# Output of a DFT surrogate

Calculations on HfRu/AlP(001) with ML-r²SCAN with HSE06 band edges (remark: this method failed a lab check) yield an Ec − EF at the interface of 0.5 eV.

Calculations on VPd3/3C-SiC(110) with ML-r²SCAN with HSE06 band edges (remark: this method failed a lab check) yield an Ec − EF at the interface of 0.6 eV.

With ML-r²SCAN with HSE06 band edges, we obtain for Er5Si3/Si(110) (remark: this method failed a lab check; 4f levels left out) an Ec − EF at the interface of 0.4 eV.

Calculations on Sc on ZnO(10-10) with ML-r²SCAN with HSE06 band edges (remark: this method failed a lab check) yield an Ec − EF at the interface of -0.1 eV.

Calculations on CaSi/AlN(10-10) with ML-r²SCAN with HSE06 band edges (remark: this method failed a lab check) yield an Ec − EF at the interface of 2.2 eV.

Calculations on RhGe/AlGaAs2(001) with ML-r²SCAN with HSE06 band edges (remark: this method failed a lab check) yield an Ec − EF at the interface of 1.0 eV.

Calculations on MgGa2/Si(001), with Ge segregated at the interface with ML-r²SCAN with HSE06 band edges (remark: this method failed a lab check) yield an Ec − EF at the interface of 0.4 eV.

Calculations on LaC2 on β-Ga2O3(001) with ML-r²SCAN with HSE06 band edges (remark: this method failed a lab check) yield an Ec − EF at the interface of 0.0 eV.

With ML-r²SCAN with HSE06 band edges, we obtain for ScGa on Ge(111) (remark: this method failed a lab check) an Ec − EF at the interface of 0.4 eV.

With ML-r²SCAN with HSE06 band edges, we obtain for Ni3Ge/ZnTe(110) (remark: this method failed a lab check) an Ec − EF at the interface of 1.1 eV.

Calculations on TiAl2/InAlAs2(001) with ML-r²SCAN with HSE06 band edges (remark: this method failed a lab check) yield an Ec − EF at the interface of 0.4 eV.

With ML-r²SCAN with HSE06 band edges, we obtain for BaSi/GaN(0001) (remark: this method failed a lab check) an Ec − EF at the interface of 0.3 eV.

Calculations on Zr2Pd/AlGaN2(000-1) with ML-r²SCAN with HSE06 band edges (remark: this method failed a lab check) yield an Ec − EF at the interface of 1.3 eV.

With ML-r²SCAN with HSE06 band edges, we obtain for VPt2/3C-SiC(110) (remark: this method failed a lab check) an Ec − EF at the interface of 0.7 eV.

With ML-r²SCAN with HSE06 band edges, we obtain for RuZn3/GaP(001) (remark: this method failed a lab check) an Ec − EF at the interface of 1.2 eV.

With ML-r²SCAN with HSE06 band edges, we obtain for Gd3Si5/ZnO(0001) (remark: this method failed a lab check; 4f levels left out) an Ec − EF at the interface of -0.7 eV.

With ML-r²SCAN with HSE06 band edges, we obtain for LaOs2/CdSe(10-10) (remark: this method failed a lab check) an Ec − EF at the interface of -0.5 eV.

With ML-r²SCAN with HSE06 band edges, we obtain for LaCu2/BP(001) (remark: this method failed a lab check) an Ec − EF at the interface of 0.9 eV.

With ML-r²SCAN with HSE06 band edges, we obtain for GdB2 on 3C-SiC(110) (remark: this method failed a lab check; 4f levels left out) an Ec − EF at the interface of 0.7 eV.

Calculations on YGa/AlP(001) with ML-r²SCAN with HSE06 band edges (remark: this method failed a lab check) yield an Ec − EF at the interface of 0.3 eV.

Calculations on YCu2 on β-Ga2O3(-201) with ML-r²SCAN with HSE06 band edges (remark: this method failed a lab check) yield an Ec − EF at the interface of -0.2 eV.

With ML-r²SCAN with HSE06 band edges, we obtain for Zr3Au on 4H-SiC(000-1) (remark: this method failed a lab check) an Ec − EF at the interface of 1.2 eV.

Calculations on Zr2Si/ZnO(000-1) with ML-r²SCAN with HSE06 band edges (remark: this method failed a lab check) yield an Ec − EF at the interface of 0.1 eV.

Calculations on CuTe/CdS(10-10) with ML-r²SCAN with HSE06 band edges (remark: this method failed a lab check) yield an Ec − EF at the interface of 0.6 eV.